Machine-learning estimates, not calculations

formula; theory; remark; work of interfacial separation [J m-2]
Im-3m W(100) on Pbcn Mo2C(111); ML-r2SCAN+rVV10; -; 5.46
sodium(110) (Im-3m)/TmAu(110) (Pm-3m) interface; ML-r2SCAN+rVV10; -; 1.05
hafnium(0001) (P6₃/mmc)/TiTc(111) (Pm-3m) interface; ML-r2SCAN+rVV10; -; 4.75
Pnma YScO3(001) on Pm-3m SrTiO3(110); ML-r2SCAN+rVV10; -; 3
BaAg₅(11-21) (P6/mmm)/dinickel germanide (100) (Pnma) interface; ML-r2SCAN+rVV10; -; 2
Nb₃Se₄(10-10) (P6₃/m)/cadmium diphosphide (010) (Pna2₁) interface; ML-r2SCAN+rVV10; this method failed a lab check: work of separation; 1.15
Fd-3m LaRu2(100) on Fd-3m SrPd2(110); ML-r2SCAN+rVV10; -; 2.68
chromium tetraboride (101) (Pnnm)/Pd₃Te₂(010) (Cmcm) interface; ML-r2SCAN+rVV10; -; 2.38
tungsten(100) (Pm-3n)/tungsten disilicide (001) (I4/mmm) interface; ML-r2SCAN+rVV10; -; 5.09
Nb₃Al₂C(100) (P4₁32)/Nb₃Se₄(10-10) (P6₃/m) interface; ML-r2SCAN+rVV10; -; 2.2
P63/mcm Zr5Si3(10-10) on P-3m1 SiTe2(0001); ML-r2SCAN+rVV10; -; 2.77
lead(100) (Fm-3m)/RbLaO₂(10-14) (R-3m) interface; ML-r2SCAN+rVV10; this method failed a lab check: work of separation; 0.51
K₂Pt(111) (Fm-3m)/YNiBi(100) (F-43m) interface; ML-r2SCAN+rVV10; -; 1.05
magnesium fluoride (100) (P4₂/mnm)/SmSI(0001) (R-3m) interface; ML-r2SCAN+rVV10; -; 0.18
bismuth ferrite (11-20) (R3c)/Bi₂Al₄O₉(100) (Pbam) interface; ML-r2SCAN+rVV10; -; 0.71
F-43m BeS(110) on R3m BaTiO3(11-20); ML-r2SCAN+rVV10; -; 1.21